Surrogate-model predictions

ML-estimated r2SCAN+rVV10 gives the niobium diarsenide (201̄)/gold(I) bromide (001) interface (remark: this method failed a lab check: work of separation) a work of separation W_sep of 0.3 J/m².
ML-estimated r2SCAN+rVV10 gives the thorium(110)/Ir₃Ge₇(110) interface a work of separation W_sep of 3.2 J/m².
ML-estimated r2SCAN+rVV10 predicts that P6/mmm LaZn5(0001) on Pnma BaCO3(001) (remark: this method failed a lab check: work of separation) has a work of separation W_sep of 0.6 J/m².
ML-estimated r2SCAN+rVV10 predicts that the tungsten disulfide (0001)/ferric oxide (0001) interface has a work of separation W_sep of 0.4 J/m².
ML-estimated r2SCAN+rVV10 predicts that the TiIr₃(110)/lanthanum tantalate (100) interface (remark: this method failed a lab check: work of separation) has a work of separation W_sep of 2 J/m².
ML-estimated r2SCAN+rVV10 predicts that the ruthenium(0001)/TiAlN₂(110) [rock salt (100)] interface has a work of separation W_sep of 2.8 J/m².
ML-estimated r2SCAN+rVV10 gives Fm-3m GdSb(100) on Pnma Nb2C(100) a work of separation W_sep of 2.9 J/m².
ML-estimated r2SCAN+rVV10 gives Pbam Bi2Al4O9(010) on R-3m SrCN2(01-12) a work of separation W_sep of 0.5 J/m².